Machine-learning estimates, not calculations

* 2H-tungsten(IV) selenide, vanadium interstitial complexed with a vacant Se site: estimated HSE (remark: shallow levels aren't counted) charge-state transition level (+/2+) referenced to the VBM 0.02 eV
* rutile (titanium(IV) oxide), (Cl_O + Be_Ti) complex: ML-predicted HSE (remark: shallow levels aren't counted) charge-state transition level (-/+) referenced to the VBM 0.73 eV